Predictions of a model fitted to DFT for materials that may not exist (not simulated directly):

When ThCa2O3 (P6_3/mmc) is calculated with ML-r²SCAN, the bulk modulus is 124 GPa.

When ScOPtZn (Pmma) is calculated with ML-r²SCAN, the bulk modulus is 145 GPa.